# Properties predicted by machine learning for known or invented materials (not simulated directly)

ML-r2SCAN+rVV10 gives SbV$_{2}$O$_{6}$F·2H$_{2}$O [C2/m] a shear modulus of elasticity of 20.6 GPa.
ML-DFT (r2SCAN) predicts that Lu$_{7}$Ge$_{15}$Pd$_{14}$ [Imm2] has a shear modulus of elasticity of 44.9 GPa.
ML-r2SCAN+rVV10 gives ScSbS3 [I4/mmm] a shear modulus of elasticity of 27.1 GPa.
ML-DFT (r2SCAN) predicts that Hf3WN6 [I41/a] has a shear modulus of elasticity of 89 GPa.
ML-DFT (r2SCAN) predicts that the Ba-Sr-Ca compound Ba$_{3}$Sr$_{7}$Ca$_{2}$ [P2/m] has a shear modulus of elasticity of 6.3 GPa.
ML-r2SCAN+rVV10 gives yttrium tantalum fluoride (YTaF$_{8}$) [Pc] a shear modulus of elasticity of 29.0 GPa.
ML-DFT (r2SCAN) gives the Pt-Hf-Zr compound Pt$_{2}$HfZr [Pnma] a shear modulus of elasticity of 50 GPa.
ML-DFT (r2SCAN) predicts that lithium titanium selenide (Li$_{4}$TiSe$_{4}$) [I$\bar{4}$2m] has a shear modulus of elasticity of 11.3 GPa.